Estimates for ideal, clean interfaces

crystal; theory; remark; work of separation per unit area [J m-2]
P63/mmc Hf(10-11) on P6/mmm SrAg5(10-10); ML-r2SCAN+rVV10; -; 2.67
ErMg(110) (Pm-3m) on titanium dioxide (112) (I4₁/amd); ML-r2SCAN+rVV10; this method failed a lab check: work of separation; 2.67
Cmcm Hf3AlN(010) on P4/mbm Ta3B2(110); ML-r2SCAN+rVV10; -; 5.76
lead(100) (Fm-3m) on sodium antimonide (10-10) (P6₃/mmc); ML-r2SCAN+rVV10; this method failed a lab check: work of separation; 0.44